# Neural-network predictions for materials that may not exist

Q: What does ML-G0W0 with spin-orbit coupling give for NH<sub>4</sub>CH<sub>2</sub>NS<sub>2</sub> (Pca2<sub>1</sub>, no. 29)?
A: The estimated band gap is 4.89 eV.

Task: estimate the ML-HSE06 result for Sr<sub>3</sub>As<sub>2</sub>Se<sub>6</sub> (R-3c, no. 167).
Answer: estimated band gap 2.44 eV